Surrogate-model predictions

estimated r2SCAN+rVV10 gives orthorhombic FeB(210) on oP10-CrB4(101) a work of separation of 3.64 J/m².